Surrogate-model predictions

crystal	method	remark	work of separation [J/m²]
Ti<sub>3</sub>InN(100) (Pm-3m) with a TaN(100) (Fm-3m) overlayer	ML-predicted r2SCAN+rVV10	-	3.29
Cu<sub>2</sub>SnTe<sub>3</sub>(101) (Imm2) with a Cr<sub>2</sub>AlC(0001) (P6<sub>3</sub>/mmc) overlayer	ML-predicted r2SCAN+rVV10	-	2.74
P-62m Pd2Si(10-10) on P63mc AlN(11-20)	ML-predicted r2SCAN+rVV10	this method failed a lab check: work of separation	1.97
I41md NbP(001) on F-43m LiZnP(110)	ML-predicted r2SCAN+rVV10	this method failed a lab check: work of separation	2.38
Co<sub>2</sub>FeAl(110) (Fm-3m) with a Gd<sub>2</sub>BiO<sub>2</sub>(001) (I4/mmm) overlayer	ML-predicted r2SCAN+rVV10	-	2.83
P63/mmc Zr2InN(10-10) on P-3m1 PtSe2(0001)	ML-predicted r2SCAN+rVV10	-	1.16
Nb(110) (Im-3m) with a Ti<sub>2</sub>AlN(0001) (P6<sub>3</sub>/mmc) overlayer	ML-predicted r2SCAN+rVV10	-	4.88
Ca<sub>2</sub>AsI(0001) (R-3m) with a V<sub>2</sub>AlC(0001) (P6<sub>3</sub>/mmc) overlayer	ML-predicted r2SCAN+rVV10	this method failed a lab check: work of separation	0.94
Fm-3m Pd(100) on Fd-3m Ti2C(111)	ML-predicted r2SCAN+rVV10	-	5.66
Ga<sub>2</sub>O<sub>3</sub>(01-12) (R-3c) with a CaMg<sub>2</sub>As<sub>2</sub>(0001) (P-3m1) overlayer	ML-predicted r2SCAN+rVV10	-	1.57
Cd(0001)/Si-terminated 312 MAX-structured Ti<sub>3</sub>SiC<sub>2</sub>(0001) interface	ML-predicted r2SCAN+rVV10	this method has passed no lab check, and failed one on pairs that react	1.45
I4/m Nb21S8(100) on Pm-3m LaSn3(100)	ML-predicted r2SCAN+rVV10	-	2.32
PbS(100) (Fm-3m) with a NiS(11-20) (R3m) overlayer	ML-predicted r2SCAN+rVV10	this method failed a lab check: work of separation	0.53
PrSF(001) (P4/nmm) with a Ru<sub>4</sub>Si<sub>3</sub>(001) (Pnma) overlayer	ML-predicted r2SCAN+rVV10	this method failed a lab check: work of separation	1.5
WC(10-11) (P-6m2) with a CoSn(20-21) (P6/mmm) overlayer	ML-predicted r2SCAN+rVV10	-	3.33
SrAgP(10-10) (P6<sub>3</sub>/mmc) with a RbO(011) (Immm) overlayer	ML-predicted r2SCAN+rVV10	-	0.44